Machine-learning estimates

With ML-r²SCAN, we obtain for the (01-1) surface of Mo9Si (P-1) an E_surf of 2.92 J/m².

With ML-HSE06, we obtain for amorphous La66Al27Si7 oxide (remark: a learned potential made the glass) an estimated E_g including tail states of 5.10 eV.

With ML-r²SCAN, we obtain for the (001) Ni3Pd4Cu2 surface (C2/m) a workfunction of 4.74 eV.

With ML-r2SCAN+rVV10, we obtain for C18H32CdN6O8 (C2) an average electron effective mass of 6.5 m0.

With ML-HSE06 + SOC, we obtain for the In0.25Al0.5Ga0.25As0.625Sb0.375/InxGa1−xP (x = 0.9375) heterojunction, pseudomorphic on AlAs0.25Sb0.75(001) (remark: this method failed a lab check) a barrier height for electrons going from In0.25Al0.5Ga0.25As0.625Sb0.375 to In0.9375Ga0.0625P of -0.38 eV.

With ML-r2SCAN+U, we obtain for FeTi6TaO16 (C2/m) a formation energy from the elements of -3.11 eV per atom.

With ML-r2SCAN+rVV10, we obtain for a neutral H vacancy in Se4H4O2Mo2 (P-1) (H-rich) an energy of formation of 1.25 eV.

With ML-r2SCAN+rVV10, we obtain for Ag2ZnSnSe2S2 (P-1) an estimated band-gap energy of 0.60 eV.

Calculations on amorphous K44As42P14 oxide with ML-r2SCAN with HSE06's shift (remark: a learned potential made the glass; this method failed a lab check) yield an estimated Tauc optical gap of 4.70 eV.

Calculations on K2NaAlAs2 (Ibam) with ML-r2SCAN+rVV10 yield an estimated band-gap energy of 1.76 eV.

Calculations on the (01-12) Th3Mg3Sc2Te30Mo18 surface (R-3) with an ML model of the study of adsorption in HSE06 (starting from r2SCAN's structures) yield a ΔE_O* (HSE06) of -0.77 eV.

Calculations on the (100) IrCrB4 surface (Cmmm) with ML-GGA-PBEsol yield an E_surf of 2.79 J/m².